1. Na2RbGaF6 in Fm-3m: ML-r2SCAN+SOC conduction band spin-splitting energy 0.0 meV
2. FrNiBr3 in P63/mmc: ML-DFT-HSE06 estimated smallest direct gap 3.76 eV
3. K3Ag2I7 in I4/mmm: ML-r2SCAN+rVV10 interband ε2 at 1.25 eV 3.64
4. Y2Pd3GaSi4 in P-4m2: ML-DFT-r2SCAN −ε′/ε″ (633 nm) 0.00